Machine-learning estimates, not calculations

Crystal & Theory & Remark & Ideal work of separation [J m⁻²] \\
\hline
Sr3As4(010) [Fdd2] covered by Cr5B3(112) [I4/mcm] & ML-r2SCAN+rVV10 & this method failed a lab check: work of separation & 2.4 \\
AlInP2(100) [P-4m2] [zincblende (110)] covered by SnO2(100) [P42/mnm] & ML-r2SCAN+rVV10 & - & 1.8 \\
Ti3Al(0001) [P63/mmc] covered by Pd2B(101) [Pnnm] & ML-r2SCAN+rVV10 & - & 4.4 \\
Ba2ZnN2(110) [I4/mmm] covered by HfSiO4(100) [I41/amd] & ML-r2SCAN+rVV10 & - & 0.7 \\
C(111) [Fd-3m] covered by Na(110) [Im-3m] & ML-r2SCAN+rVV10 & this method failed a lab check: work of separation & 1.6 \\
YZn(111) [Pm-3m] covered by Cu(100) [Fm-3m] & ML-r2SCAN+rVV10 & - & 2.9 \\
Bi4Se3(0001) [R-3m] covered by VB(001) [Cmcm] & ML-r2SCAN+rVV10 & - & 1.8 \\
Sr3Ti2O7(001) [I4/mmm] covered by ZnIn2Se4(100) [I-4] & ML-r2SCAN+rVV10 & - & 0.2 \\
SiTe2(10-10) [P-3m1] covered by RhSi(111) [P213] & ML-r2SCAN+rVV10 & - & 2.4 \\
MgB4(001) [Pnma] covered by AuSn(10-10) [P63/mmc] & ML-r2SCAN+rVV10 & this method failed a lab check: work of separation & 1.8 \\
BaHBr(001) [P4/nmm] covered by MgTe2(100) [Pa-3] & ML-r2SCAN+rVV10 & - & 0.2 \\
SiS2(010) [Ibam] covered by NbRh3(110) [Pm-3m] & ML-r2SCAN+rVV10 & this method failed a lab check: work of separation & 1.7 \\